1. Ho<sub>4</sub>O<sub>4</sub>(BO<sub>3</sub>)Br in #14: ML-DFT-r2SCAN effective hole mass 5.2 m_0
2. Mn<sub>8</sub>Se<sub>7</sub>S in #2: ML-r2SCAN+rVV10 effective hole mass 0.80 m_0
3. monoclinic K2ThBr8 in C2/m: ML-r2SCAN+rVV10 effective hole mass 2.89 m_0
4. CaCdSeS in #156: ML-HSE06+SOC effective hole mass 1.15 m_0